NbTiSe₄ (C2/m, No. 12)
functional: ML-r2SCAN+rVV10
imaginary part of the interband dielectric function at 2 eV: 6.8

Rh₆ZrSc₅ (Immm, No. 71)
functional: ML-DFT-r2SCAN
imaginary part of the interband dielectric function at 2 eV: 10.0

GaZnSm (P6₃/mmc, No. 194)
functional: ML-DFT-r2SCAN
imaginary part of the interband dielectric function at 2 eV: 11.4

GaInRh₂Mg₄ (P-6m2, No. 187)
functional: ML-DFT-r2SCAN
imaginary part of the interband dielectric function at 2 eV: 13.3

SnPt₂BaGe (P4/nmm, No. 129)
functional: ML-DFT-r2SCAN
imaginary part of the interband dielectric function at 2 eV: 13.7

BaRhPd2In4 (R-3m)
functional: ML-DFT-r2SCAN
imaginary part of the interband dielectric function at 2 eV: 10.9

Sn₂AuSe₄ (R-3m, No. 166)
functional: ML-DFT-r2SCAN
imaginary part of the interband dielectric function at 2 eV: 8.1

PrMgSi2 (I41/amd)
functional: ML-DFT-r2SCAN
imaginary part of the interband dielectric function at 2 eV: 21.7

SrCaCuGeSi2 (Fmmm)
functional: ML-DFT-r2SCAN
imaginary part of the interband dielectric function at 2 eV: 14.1

Mg2AgAl3 (R3m)
functional: ML-DFT-r2SCAN
imaginary part of the interband dielectric function at 2 eV: 29.8

Y₃CaTe₄ (Cmmm, No. 65)
functional: ML-r2SCAN+rVV10
imaginary part of the interband dielectric function at 2 eV: 1.76

Zn₂CdCu₁₀Si₃Pd₈ (R-3m, No. 166)
functional: ML-DFT-r2SCAN
imaginary part of the interband dielectric function at 2 eV: 13.5

Cu₆Nd₃Si₂ (Im-3m, No. 229)
functional: ML-DFT-r2SCAN
imaginary part of the interband dielectric function at 2 eV: 21.1

PdNiYCa₃Ba₁₄ (Amm2, No. 38)
functional: ML-DFT-r2SCAN
imaginary part of the interband dielectric function at 2 eV: 8.3

Nb7Co5 (Cmmm)
functional: ML-DFT-r2SCAN
imaginary part of the interband dielectric function at 2 eV: 29.6

Zn₄Y₃Ca (P4/mmm, No. 123)
functional: ML-DFT-r2SCAN
imaginary part of the interband dielectric function at 2 eV: 15.5